- Nd$_2$CuTe$_4$ [P2$_1$], (100)-oriented surface: ML-r2SCAN workfunction 4.82 eV